formula; symmetry; theory; static ε_r
monoclinic YHo₂Se₃ICl₂O₉; C2/m; ML-r²SCAN; 10.9